Predictions of a model fitted to DFT for materials that may not exist (not first-principles results):

With ML-r²SCAN, we obtain for Mn2OSe [P21/m] an electron effective mass m* of 0.71 m_e. Calculations on MgO<sub>3</sub>Zn<sub>2</sub> [Cc] with ML-r²SCAN yield an electron effective mass m* of 0.28 m_e. With ML-r²SCAN+rVV10, we obtain for Cd<sub>3</sub>Cl<sub>2</sub>Te<sub>2</sub> [Amm2] an electron effective mass m* of 0.231 m_e. Calculations on Ge<sub>2</sub>MgO<sub>25</sub>Os<sub>3</sub>Sr<sub>8</sub> [P-42<sub>1</sub>m] with ML-r²SCAN yield an electron effective mass m* of 3.3 m_e. With ML-r²SCAN, we obtain for CaHf<sub>2</sub>O<sub>6</sub>Sr [Imm2] an electron effective mass m* of 0.72 m_e. Calculations on La<sub>2</sub>O<sub>4</sub>Zn [P4/nmm] with ML-r²SCAN yield an electron effective mass m* of 0.56 m_e. With ML-r²SCAN+rVV10, we obtain for CsY2Ag3Se5 [Cmcm] an electron effective mass m* of 0.31 m_e. With ML-r²SCAN, we obtain for NiTl(SO4)2 [P-1] an electron effective mass m* of 7.7 m_e. With ML-r²SCAN, we obtain for Be<sub>7</sub>Cd<sub>14</sub>Li<sub>2</sub>O<sub>22</sub> [C2/c] an electron effective mass m* of 0.31 m_e. Calculations on Bi<sub>5</sub>Cl<sub>2</sub>Cu<sub>15</sub>I<sub>3</sub>O<sub>40</sub>S<sub>10</sub> [P2<sub>1</sub>/m] with ML-r²SCAN+rVV10 yield an electron effective mass m* of 5.0 m_e. Calculations on Br<sub>2</sub>NaO<sub>8</sub>V [P4/mmm] with ML-r²SCAN yield an electron effective mass m* of 3.7 m_e. Calculations on ordered BSe<sub>0.5</sub>S<sub>0.5</sub> [P6<sub>3</sub>mc] with ML-HSE06 with spin-orbit coupling where it matters, over all directions yield an electron effective mass m* of 0.44 m_e.